Task: estimate the ML-r2SCAN meta-GGA result for AgCu₂PS₄ (space group No. 31).
Answer: average linear thermal expansion coefficient at 300 K 12.8 ppm/K

Q: What does ML-r2SCAN+rVV10 give for a (303̄2)-oriented surface of Rb₃Te₂S (space group No. 189)?
A: The valence band maximum below the vacuum level is 3.28 eV.

Task: estimate the ML-r2SCAN meta-GGA result for ordered YSn₀.₅Ge₀.₅ (space group No. 11).
Answer: shear modulus of elasticity 50 GPa

Task: estimate the ML-r2SCAN+rVV10 result for Pb(001) on Sn-ended SrSnO3(010) (orthorhombic perovskite structure) (remark: this method failed a lab check).
Answer: work of separation 0.84 J/m^2

Task: estimate the ML-r2SCAN meta-GGA result for Zn on O-terminated diamond(111).
Answer: interfacial energy σ -2.92 J/m^2

Q: What does ML-r2SCAN meta-GGA give for Ti₂NbC₃ (space group No. 164)?
A: The formation energy per atom is -0.90 eV per atom.

Q: What does ML-r2SCAN meta-GGA give for Zr₃Ta₄Ti₃N₈ (space group No. 129)?
A: The bulk modulus K is 278 GPa.

Q: What does ML-r2SCAN with HSE06 band edges give for Ni on Al's site in Ca3Al2As4 (space group C2/c) (in the growth that favours it most) (remark: further charges may be stable)?
A: The E_form (EF at midgap) is 0.76 eV.

Q: What does ML-r2SCAN meta-GGA give for amorphous Ba69Ti31 oxide (remark: a learned potential made the glass)?
A: The total dielectric constant (electronic + ionic) is 15.9.

Task: estimate the ML-r2SCAN meta-GGA result for Tb₃Sc₆GaGe₄ (space group No. 166).
Answer: plasma frequency 1.93 eV

Task: estimate the ML-r2SCAN+rVV10 with HSE06 band edges result for YCuO₂(112̄2) [P6₃/mmc] on Sr₃P₄(100) [Fdd2].
Answer: hole barrier from YCuO₂ into Sr₃P₄ -1.36 eV

Task: estimate the ML-r2SCAN meta-GGA result for amorphous Si67Ta25Ti8 oxide (remark: a learned potential made the glass).
Answer: formation energy E_f -2.94 eV per atom

Task: estimate the ML-r2SCAN+rVV10 result for a (011̄2)-oriented surface of CsAgPuS₃ (space group No. 146).
Answer: surface energy 0.49 J/m^2

Q: What does ML-r2SCAN meta-GGA give for AlGe2Se (space group P63/mmc)?
A: The electronic contribution to the dielectric constant from r2SCAN is 9.4.

Q: What does an ML model of a dielectric-dependent hybrid + SOC give for β-Al0.25Ga1.75O3/β-Al1.25Sc0.75O3 on β-Al0.5Ga1.5O3(010) (remark: this method failed a lab check)?
A: The electron barrier from β-Al₀.₂₅Ga₁.₇₅O₃ into β-Al₁.₂₅Sc₀.₇₅O₃ is 1.54 eV.

Q: What does ML-r2SCAN meta-GGA give for Y₁₄.₁Si₉.₉Al₉.₁Sc₄.₉O₆₂ glass (remark: a learned potential made the glass)?
A: The formation energy E_f is -3.41 eV per atom.